Compound & Space group & Case & Method & Remark & Result \\
\hline
a-Zr$_{0.53}$Ti$_{0.4}$Bi$_{0.07}$O$_{1.96}$ & - & - & ML-r²SCAN & a learned potential made the glass & static relative permittivity ε$_r$ 26.3 \\
Zr$_2$IrCu & Pmc2$_1$ & (010)-oriented surface & ML-r²SCAN & - & work function 3.78 eV \\
Sb impurity in Ag at T = 850 K & - & - & ML-r²SCAN & - & free energy of solute segregation to grain boundaries -0.15 eV \\
SrHfO$_3$(001)–Rh(001) interface & - & - & ML-r2SCAN+rVV10 with HSE06 band edges & - & n-type SBH 2.43 eV \\
Ta$_2$MnGa$_5$Co$_5$ & I4/m & - & ML-GGA-PBEsol & - & resistivity ρ at 300 K 49 uOhm cm \\
Zn$_3$MnS$_4$ & P$\bar{4}$3m & S on the Zn site & ML-HSE & further charges may be stable & acceptor ionization energy (0/−) 1.85 eV \\
a-Mo$_{0.21}$As$_{0.11}$Se$_{0.58}$S$_{0.1}$ & - & - & ML-r²SCAN & a learned potential made the glass & static relative permittivity ε$_r$ 12.1 \\
junction between In$_{0.9375}$Ga$_{0.0625}$As$_{0.375}$P$_{0.625}$ and In$_{0.625}$Al$_{0.3125}$Ga$_{0.0625}$As on a (001) AlP substrate & - & - & ML-HSE06 + SOC & this method failed a lab check & ΔE$_c$ (In$_{0.625}$Al$_{0.3125}$Ga$_{0.0625}$As relative to In$_{0.9375}$Ga$_{0.0625}$As$_{0.375}$P$_{0.625}$) 0.13 eV \\
SrBaAl4O8 & P21 & (100) surface & ML-r²SCAN & - & valence band maximum below the vacuum level 4.82 eV \\
a-Bi$_{0.76}$Nb$_{0.24}$O$_{1.74}$ & - & - & ML-r2SCAN with HSE06's shift & a learned potential made the glass; this method failed a lab check & estimated Tauc optical gap 3.40 eV \\
a-Si$_{0.67}$Y$_{0.33}$O$_{1.83}$ & - & - & an ML model of a learned potential & - & mass density 3.21 g/cc \\
La6CTe5 & C2/m & neutral La vacancy, La-rich & ML-r²SCAN & - & defect formation enthalpy ΔH$_f$ 1.96 eV \\
junction between La$_{0.5}$Y$_{0.5}$ScO$_3$ and SrSnO$_3$ on a (001) K$_{0.5}$Ag$_{0.5}$NbO$_3$ substrate & - & - & an ML model of a dielectric-dependent hybrid + SOC & this method failed a lab check & ΔE$_c$ (SrSnO$_3$ relative to La$_{0.5}$Y$_{0.5}$ScO$_3$) -2.56 eV \\
Ti$_3$Cu$_4$/GaN(0001) interface & - & - & ML-r²SCAN & - & γ$_{int}$ -0.32 J/m² \\
Pb2HfTiO6 & I4mm & Ti and Hf on each other's sites, charge: 0 & ML-r²SCAN & - & antisite pair formation energy (nearby sites) 0.00 eV \\
a-Hf$_{0.54}$Ta$_{0.25}$Ti$_{0.21}$O$_{2.12}$ & - & - & ML-r2SCAN+rVV10 & a learned potential made the glass & E 128 GPa \\
α-BaZn$_2$P$_2$ & - & - & ML-r²SCAN & - & ΔH$_f$ -0.84 eV atom⁻¹ \\
Al$_{0.62}$B$_{0.38}$ metallic glass (density 2.531 g/cm³) & - & - & ML-r2SCAN+rVV10 & a learned potential made the glass & E 170 GPa \\
GeAs2Te4 & Pnma & - & ML-r2SCAN and r2SCAN+rVV10 & - & optical permittivity ε$_{opt}$ 28.4 \\
Mn$_2$SnO$_4$ & Cmmm & - & ML-HSE & - & estimated energy band gap 2.04 eV \\
YAl(BO$_3$)$_2$ & R$\bar{3}$ & - & ML-r²SCAN & without LO-TO splitting & highest-frequency Γ mode without LO–TO splitting 1264 1/cm \\
P4/nmm PbBrF(001) on an Im$\bar{3}$m Mo(110) substrate & - & - & ML-r2SCAN+rVV10 & this method failed a lab check & work per unit area to separate the interface into two free surfaces 1.17 J/m² \\
MoWSi$_3$As & Cm & - & ML-r²SCAN & - & incompressibility 193 GPa \\
Cs$_2$SnF$_4$ & Pmmn & - & ML-r²SCAN & - & m$_h$ 2.37 m₀ \\
a-Si$_{0.05}$Se$_{0.95}$ & - & - & ML-r2SCAN+D3 & a learned potential made the glass & estimated electronic gap not counting tail states 1.70 eV \\
Sr$_4$Ti$_5$Ge$_4$O$_{22}$ & C2/m & - & ML-r²SCAN & without LO-TO splitting & highest-frequency Γ mode without LO–TO splitting 886 1/cm \\
F$\bar{4}$3m BeTe(100) on P4$_2$/ncm AuI(001) & - & - & ML-r2SCAN+rVV10 with HSE06 band edges & - & ΔE$_v$ (BeTe relative to AuI) 0.76 eV \\
Mn$_3$Al$_3$Zn$_{13}$Au$_{15}$ & P4/mmm & - & ML-r²SCAN & - & Drude plasma frequency 6.38 eV \\
a-Al$_{0.5}$Sr$_{0.5}$O$_{1.5}$N$_{0.17}$/monolayer WSe$_2$ insulator-semiconductor interface & - & - & ML-r2SCAN with hybrid band edges & a learned potential made the glass; this method failed a lab check & CBO (Al$_{0.5}$Sr$_{0.5}$O$_{1.5}$N$_{0.17}$ minus WSe$_2$) 2.60 eV \\
Ni3Zn on amorphous HfSiO4 with 4.5 O/nm² between them & - & - & ML-r²SCAN & a learned potential made the glass & unrelaxed W$_{sep}$ 1.58 J/m² \\
monolayer SnS on 1T-TaS2 & - & - & ML-r2SCAN+rVV10 with HSE06 band edges & this method failed a lab check & n-type SBH 1.80 eV \\
NaHfZr$_2$Sb$_4$Pt$_4$Au & I$\bar{4}$ & - & ML-r²SCAN & without LO-TO splitting & highest-frequency Γ mode without LO–TO splitting 219 1/cm \\